formula	symmetry	theory	effective mass of electrons [m₀]
Tl<sub>6</sub>SI<sub>4</sub>	P4/mnc, #128	ML-r2SCAN+rVV10	0.32
Zn<sub>2</sub>TiY<sub>12</sub>Si<sub>5</sub>Te<sub>32</sub>	P4/mnc, #128	ML-r2SCAN meta-GGA	1.05